Machine-learned estimates follow: all values approximate what the named method would give, and none is a calculation or measurement. Some random noise has been added.

Within surrogate DFT-HSE06, the capture energy (drop in energy on adding one neutral interstitial to the neutral cluster) for the Ti interstitial bound to a cluster of four S substituted next to a vacancy in diamond cubic Si (Fd-3m, #227) comes to 1.2 eV.
For the (Fe$_{Ge}$ + Cu$_{Ge}$) complex in diamond-cubic germanium, the pair binding energy (neutral pair from neutral constituents, positive = bound) at the surrogate DFT-HSE06 level of theory is -0.1 eV.
Next is the Hf_{Ge}–V_{Ge} complex in zinc-blende Si₀.₅Ge₀.₅ (modeled as an ordered alloy), where surrogate DFT-HSE06 puts the binding energy (positive if they attract) (between neutral defects) at 2.91 eV.
Going by surrogate DFT-HSE06, the binding energy of the complex for neutral pair from neutral constituents (energy cost of separating the pair) for a fluorine substitutional neighboring an interstitial lithium atom in diamond cubic Si should be 2.1 eV.
In this work, the binding energy (positive if they attract) (between neutral defects) for F on Si's site next to interstitial Nb in zinc-blende SiGe (F-43m, an ordered alloy) at the surrogate DFT-HSE06 level is about 2.5 eV.
[surrogate DFT-HSE06] The association energy for neutral pair from neutral constituents (> 0 is attractive) for the Fe_Ge–C_i complex in zinc-blende SiGe (an ordered alloy) is 1.98 eV.
Within the surrogate DFT-HSE06 approximation, the binding energy Eb (neutral pair from neutral constituents, > 0 is attractive) for the Pt-Sb pair (PtGe–SbGe) in zinc-blende SiGe (atomically ordered alloy) takes the value about 1.2 eV.
[surrogate DFT-HSE06] The pairing energy (positive means attraction) for neutral pair from neutral constituents for the La-Cu pair (La$_{\mathrm{Si}}$–Cu$_{\mathrm{i}}$) in zincblende Si$_{0.5}$Ge$_{0.5}$ (atomically ordered alloy) is about 2.14 eV.
In this work, the binding energy for neutral pair from neutral constituents (positive means attraction) for interstitial Cr next to interstitial Zr in diamond cubic Si (Fd-3m) at the surrogate DFT-HSE06 level is 1.2 eV.
Applied to the vacancy-centred BBe3V cluster in diamond-cubic Ge (Fd-3m), surrogate DFT-HSE06 gives the total binding energy (fully separated minus clustered, neutral charge states throughout) as 1.94 eV.
Our surrogate DFT-HSE06 estimate of the pair binding energy (neutral pair from neutral constituents, positive means attraction) for the Cd_Si–Fe_Si center in silicon-I is 0.1 eV.
At the surrogate DFT-HSE06 level, the binding energy (positive if they attract) (between neutral defects) for a fluorine–hafnium defect pair (F_Si–Hf_i) in Si-I is 2.97 eV.
The complex binding energy (neutral defects, > 0 is attractive) for the Zr_Ge–Ni_i complex in diamond-cubic germanium, according to surrogate DFT-HSE06, is about 2.27 eV.
The surrogate DFT-HSE06 number for the interstitial detachment energy (cost of moving the added interstitial far from the cluster, all species neutral) of interstitial Co attached to a vacancy whose nearest neighbours include four S in diamond-cubic Ge (Fd-3m) is 1.56 eV.
With exchange and correlation described by surrogate DFT-HSE06, the incremental interstitial binding energy for interstitial vanadium attached to a monovacancy with one Se substituted in its first shell in diamond-cubic Ge (remark: all defects neutral) is 3.02 eV.
